# A fitted model's guesses for real and hypothetical materials (not first-principles results)

[ML-r²SCAN+rVV10] Cmcm FeAl6(100) on I4/mmm HfH2(101) (remark: this method failed a lab check): interface separation energy = 2.2 J/m^2
[ML-r²SCAN+rVV10] NaLaBr4 (P2/c) (remark: without LO-TO splitting): highest phonon wavenumber at q = 0 (without LO–TO splitting) = 195 1/cm
[ML-DFT-r2SCAN] LiAl₂PN₄ (I4̄2m): bulk elastic modulus = 185 GPa
[an ML model of a dielectric-dependent hybrid+SOC] β-Al0.75Ga1.25O3/β-Al1.25In0.5Ga0.25O3 on β-Ga2O3(−201) (remark: this method failed a lab check): E_c(second layer) - E_c(first layer) = 0.1 eV